{"compound": "Cd(0001) on top of Mg2SiO4(100)", "method": "ML-r²SCAN+rVV10", "remark": "this method failed a lab check", "ideal work of separation (W_sep) [J m-2]": 0.7}
{"compound": "Mo(110) on top of PdCoO2(01−11)", "method": "ML-r²SCAN+rVV10", "remark": "this method failed a lab check", "ideal work of separation (W_sep) [J m-2]": 3.7}
{"compound": "Re(0001) on SrO(001) (rock salt structure)", "method": "ML-r²SCAN+rVV10", "remark": "this method failed a lab check", "ideal work of separation (W_sep) [J m-2]": 1.0}
{"compound": "CuZn(110) on Sc2Si2O7(111) (thortveitite structure)", "method": "ML-r²SCAN+rVV10", "remark": "this method failed a lab check", "ideal work of separation (W_sep) [J m-2]": 0.7}
{"compound": "Ba(110) on Ti5Si3(10−10) (Mn5Si3 structure)", "method": "ML-r²SCAN+rVV10", "remark": "this method failed a lab check", "ideal work of separation (W_sep) [J m-2]": 1.8}
{"compound": "Ag(001) on B-ended ReB2(0001) (rhenium diboride structure)", "method": "ML-r²SCAN+rVV10", "remark": "this method failed a lab check", "ideal work of separation (W_sep) [J m-2]": 1.7}
{"compound": "Cd(0001) on top of LaAlO3(11−20)", "method": "ML-r²SCAN+rVV10", "remark": "this method failed a lab check", "ideal work of separation (W_sep) [J m-2]": 0.6}
{"compound": "Ca(111) on NiSi2(110) (fluorite structure)", "method": "ML-r²SCAN+rVV10", "remark": "this method failed a lab check", "ideal work of separation (W_sep) [J m-2]": 2.4}